Estimated by a model fitted to DFT

ML-predicted HSE06 gives the gallium vacancy complexed with interstitial lithium in beta-Ga2O3 (C2/m) a binding energy (positive if they attract) (between neutral defects) of 4.49 eV.